Surrogate-model predictions

ML-estimated r²SCAN+rVV10 predicts that a film of L12 NbRh$_{3}$(100) on rhombohedral Bi$_{2}$GeTe$_{4}$(0001) (remark: this method failed a lab check: work of separation) has a W$_{sep}$ of 2.3 J m⁻².
ML-estimated r²SCAN+rVV10 predicts that F-43m InP(100) on F-43m VFeSb(110) has a W$_{sep}$ of 2.6 J m⁻².
ML-estimated r²SCAN+rVV10 predicts that RuAl(110) in contact with Ta$_{2}$C(01−12) (remark: this method has passed no lab check, and failed one on pairs that react) has a W$_{sep}$ of 4 J m⁻².
ML-estimated r²SCAN+rVV10 gives a film of cubic TiN(100) on pyrite-type RuSe$_{2}$(100) (remark: this method failed a lab check: work of separation) a W$_{sep}$ of 1.3 J m⁻².
ML-estimated r²SCAN+rVV10 predicts that a film of tetragonal Pd$_{4}$Se(100) on marcasite-type OsSb$_{2}$(010) (remark: this method failed a lab check: work of separation) has a W$_{sep}$ of 2.7 J m⁻².
ML-estimated r²SCAN+rVV10 predicts that a film of perovskite Ti$_{3}$AlN(100) on cubic LaZn(110) has a W$_{sep}$ of 2.1 J m⁻².
ML-estimated r²SCAN+rVV10 gives a film of hcp Tl(10-11) on enargite Cu$_{3}$AsS$_{4}$(010) (remark: this method failed a lab check: work of separation) a W$_{sep}$ of 0.8 J m⁻².
ML-estimated r²SCAN+rVV10 predicts that P63/mmc Ru2B3(10-12) on Pm-3m HfRu(100) has a W$_{sep}$ of 5.1 J m⁻².
ML-estimated r²SCAN+rVV10 predicts that Fd-3m HfMo2(111) on Pm-3m TbHg(111) has a W$_{sep}$ of 4 J m⁻².
ML-estimated r²SCAN+rVV10 gives a film of cubic Rb$_{3}$AuO(110) on hexagonal NaO(10-10) a W$_{sep}$ of 0.8 J m⁻².
ML-estimated r²SCAN+rVV10 gives a film of orthorhombic ZrGe$_{2}$(021) on orthorhombic Zr$_{3}$AlN(001) a W$_{sep}$ of 2.8 J m⁻².
ML-estimated r²SCAN+rVV10 gives a film of orthorhombic ScSi(111) on SiC(111)B [F-43m] (remark: this method failed a lab check: work of separation) a W$_{sep}$ of 2.9 J m⁻².
ML-estimated r²SCAN+rVV10 gives a film of cubic HoTl(111) on 6H SiC(0001)A (remark: this method failed a lab check: work of separation) a W$_{sep}$ of 3.5 J m⁻².
ML-estimated r²SCAN+rVV10 gives a film of cubic Co$_{2}$MnGa(110) on TiSi$_{2}$(001) [Fddd] a W$_{sep}$ of 4.1 J m⁻².
ML-estimated r²SCAN+rVV10 predicts that P6/mmm ThIr5(10-10) on P63/mmc NiSb(0001) has a W$_{sep}$ of 3.7 J m⁻².
ML-estimated r²SCAN+rVV10 gives a film of antiperovskite Na$_{3}$OCl(100) on cubic NaF(100) a W$_{sep}$ of 0.8 J m⁻².
ML-estimated r²SCAN+rVV10 predicts that a film of B2 YAg(111) on cubic BP(110) (remark: this method failed a lab check: work of separation) has a W$_{sep}$ of 2.3 J m⁻².
ML-estimated r²SCAN+rVV10 predicts that a film of cubic ZrMo$_{2}$(110) on cubic AgCl(110) (remark: this method failed a lab check: work of separation) has a W$_{sep}$ of 2.7 J m⁻².
ML-estimated r²SCAN+rVV10 predicts that F-43m NiMnSb(100) on F-43m TaRuSb(100) (remark: this method failed a lab check: work of separation) has a W$_{sep}$ of 3 J m⁻².
ML-estimated r²SCAN+rVV10 predicts that a film of orthorhombic LaYO$_{3}$(100) on monoclinic BaBiO$_{3}$(111) has a W$_{sep}$ of 1.6 J m⁻².
ML-estimated r²SCAN+rVV10 predicts that Pnma Sn2S3(001) on P-3m1 Tm2O2S(01-11) has a W$_{sep}$ of 0.4 J m⁻².
ML-estimated r²SCAN+rVV10 predicts that a film of tetragonal TiGa$_{3}$(112) on hexagonal GaN(10-10) (remark: this method failed a lab check: work of separation) has a W$_{sep}$ of 2.3 J m⁻².
ML-estimated r²SCAN+rVV10 predicts that P63/mmc C(0001) on P6/mmm YSi2(10-11) has a W$_{sep}$ of 0.2 J m⁻².
ML-estimated r²SCAN+rVV10 gives I4/mmm Gd2BiO2(103) on Pm-3m TiTc(111) a W$_{sep}$ of 2.6 J m⁻².
ML-estimated r²SCAN+rVV10 gives Cr(110) in contact with B-terminated NbB$_{2}$(0001) (remark: this method has passed no lab check, and failed one on pairs that react) a W$_{sep}$ of 4.9 J m⁻².
ML-estimated r²SCAN+rVV10 predicts that a film of hexagonal Ru(10-10) on tetragonal FePd(001) has a W$_{sep}$ of 5.7 J m⁻².
ML-estimated r²SCAN+rVV10 predicts that a film of tetragonal Sn(100) on tetragonal AlInP$_{2}$(112) [zincblende (110)] (remark: this method failed a lab check: work of separation) has a W$_{sep}$ of 0.8 J m⁻².
ML-estimated r²SCAN+rVV10 predicts that a film of hexagonal Nb$_{3}$Se$_{4}$(10-10) on cubic MgAg(110) has a W$_{sep}$ of 1.2 J m⁻².
ML-estimated r²SCAN+rVV10 gives a film of hexagonal Sc$_{5}$Si$_{3}$(0001) on β-BaO$_{2}$H$_{2}$(001) (remark: this method failed a lab check: work of separation) a W$_{sep}$ of 1.7 J m⁻².
ML-estimated r²SCAN+rVV10 predicts that a film of tetragonal InPS$_{4}$(100) on monoclinic La$_{2}$Si$_{2}$O$_{7}$(001) has a W$_{sep}$ of 1.4 J m⁻².
ML-estimated r²SCAN+rVV10 predicts that a film of L12 ThRh$_{3}$(100) on orthorhombic Co$_{2}$Si(001) has a W$_{sep}$ of 4.4 J m⁻².
ML-estimated r²SCAN+rVV10 predicts that W(110) in contact with TiB(101) (remark: this method has passed no lab check, and failed one on pairs that react) has a W$_{sep}$ of 4.4 J m⁻².